Learned estimates of DFT results for possibly hypothetical materials (not simulated directly):

With ML-DFT-r2SCAN, we obtain for AgMgGaCl6 in P-31c an effective mass of electrons of 0.54 m_0.